Machine-learning estimates, not calculations

Q: What does surrogate HSE06 give for the Al–P complex (Al_Si–P_Ge) in zincblende Si0.5Ge0.5 (compositionally ordered alloy)?
A: The E_bind (Al_Si′ + P_Ge^{•} -> (Al_Si–P_Ge)^{×}, energy cost of separating the pair) is 0.73 eV.

Q: What does surrogate HSE06 give for Sb on Ge's site next to interstitial Cl in rutile GeO2 in P42/mnm?
A: The E_bind (Sb_Ge^{•} + Cl_i^{•} -> (Sb_Ge–Cl_i)^{••}, energy cost of separating the pair) is -0.41 eV.

Task: estimate the estimated r2SCAN result for Fe diffusing interstitially in zincblende ZnSe in No. 216 (q = 0).
Answer: migration barrier 0.52 eV

Q: What does ML-estimated HSE06 give for the Ga–Ga complex (Ga_Al–Ga_N) in wurtzite AlN?
A: The E_bind (Ga_Al^{×} + Ga_N^{×} -> (Ga_Al–Ga_N)^{×}, energy cost of separating the pair) is 0.32 eV.